Machine-learning estimates, not calculations

Calculations on Be interstitial in the +2 charge state in ZrO2 (tetragonal) with ML-HSE06 yield a migration energy of 1.03 eV.
With ML-predicted HSE06, we obtain for the +6 state of interstitial W in Al2O3 (space group C2/m) (θ-phase) a migration barrier of 2.9 eV.
With ML-estimated r2SCAN, we obtain for interstitially diffusing P carrying total charge +5 in SiC (space group F-43m) (3C) a migration barrier of 4.04 eV.
With ML-HSE06, we obtain for vacancy-assisted P on Al sites (with V_Al) in the -1 charge state in wurtzite AlN a rate-limiting migration barrier of 3.38 eV.
With ML-r2SCAN, we obtain for the +3 state of mobile interstitial N in wurtzite ZnO a rate-limiting migration barrier of 1.34 eV.
With ML-estimated r2SCAN, we obtain for tantalum migration by the interstitial mechanism in AlAs (space group F-43m) (zinc-blende, charge +1) an energy barrier for diffusion (excluding formation) of 1.84 eV.
Calculations on Sc substituting N and migrating via a N vacancy in TaN (WC-type) with ML-estimated r2SCAN yield a rate-limiting migration barrier of 4.69 eV.
With estimated r2SCAN, we obtain for Si migration by the interstitial mechanism in HfZrO4 (space group Pc) (ordered ferroelectric, charge 0) a migration barrier of 1.25 eV.